We used a machine-learned model to estimate what the named method would give for every value below; these are not calculations or measurements. Some random noise has been added.

Method: ML-HSE06; property: pairwise binding energy; structure: interstitial Al paired with a single Sc atom replacing Ga at nearest-neighbour distance in β-Ga2O3 (remark: all defects neutral); value: 0.58 eV.
Checked the ML-HSE06 defect-pair binding energy for the Ta_i defect with Al occupying one Cu site as its nearest neighbour in cuprite Cu2O (remark: all defects neutral) and got 0.7 eV.
The ML-HSE06 functional places the pairing energy (isolated neutral defects minus neutral pair, positive if bound) for the nearest-neighbour pair of the Cu interstitial and an extra Pt atom between lattice sites in zircon, ZrSiO4 at 1.19 eV.
If you need the pair dissociation energy (energy needed to split the neutral pair into isolated neutral defects) for the nearest-neighbour pair of an added Ta atom on top of the layer and an added Au atom on top of the layer in monolayer MoS2, ML-HSE06 gives 1.8 eV.
Next is the Cl-on-Se substitution and interstitial Ta side by side in zinc-blende ZnSe, where ML-HSE06 puts the pair binding energy (energy of the isolated neutral defects minus that of the neutral pair) at 0.0 eV.
System: an extra Li atom between lattice sites next to C at a site normally held by O in La2O3 (P-3m1); functional: ML-HSE06; binding energy (neutral pair relative to its separate neutral parts, positive if bound): 3.3 eV.
The ML-HSE06 value of the binding energy (cost of moving the two defects far apart, all species neutral) for a single Ti interstitial paired with substitutional H on the As site at nearest-neighbour distance in zinc-blende AlAs is 2.0 eV.
When one Bi atom in place of a host N atom paired with Ta occupying one Al site at nearest-neighbour distance in wurtzite AlN is treated with ML-HSE06, the binding energy (separated minus paired, all defects neutral) is about -0.4 eV.
With exchange and correlation described by ML-HSE06, the pair dissociation energy (energy needed to split the neutral pair into isolated neutral defects) for one Co atom in an interstitial position and Te on the N sublattice side by side in AlN (P63mc) is about 0.60 eV.
For reference, the ML-HSE06 binding energy for an empty Si lattice site paired with substitutional Se on the O site at nearest-neighbour distance in Si2N2O (Cmc21) (remark: all defects neutral) is about 5.4 eV.
The entry for Li on the Zn sublattice directly beside Al at an interstitial site in zinc-blende ZnSe (remark: all defects neutral) records the ML-HSE06 binding energy as about 3.5 eV.
ML-HSE06 pair stabilization energy (energy saved by combining two neutral defects into a neutral complex) for the Re_Mg substitutional defect and substitutional C on the Mg site in adjacent positions in the rock-salt MgO lattice: 3.27 eV.
The ML-HSE06 value of the association energy (energy released on pairing, with all species neutral) for the Cu-on-B substitution as a nearest neighbour of a vacancy on the B sublattice in zinc-blende BAs is 1.0 eV.
What does ML-HSE06 give for the neutral binding energy (referenced to the two isolated neutral defects, positive if pairing is favoured) of Hf0.5Zr0.5O2 in hafnia's polar orthorhombic form, with Hf and Zr in alternate (001) planes containing Ag at an interstitial site and an empty O lattice site as nearest neighbours? 2.74 eV.
ML-HSE06 puts the complex binding energy (sum of the two neutral formation energies minus that of the neutral pair) for a pair of adjacent defects in Y2O3 (Ia-3) comprising an interstitial Ta atom and the Sc_i defect at 0.3 eV.
For an interstitial Mn atom and the Au-on-Zr substitution in adjacent positions in the ZrSiO4 (I41/amd) lattice, ML-HSE06 gives the pair binding strength (energy by which the neutral pair lies below its separate neutral constituents) as 5.2 eV.
The ML-HSE06 number for the binding energy of the Al_i defect immediately neighbouring Fe at an interstitial site in InGaAs2 (P-4m2) (remark: all defects neutral) is 0.82 eV.
At the ML-HSE06 level, the binding energy (neutral pair relative to its separate neutral parts, positive if bound) for hafnon, HfSiO4 containing Mg on the Hf sublattice and one P atom in place of a host Hf atom as nearest neighbours is 5.9 eV.
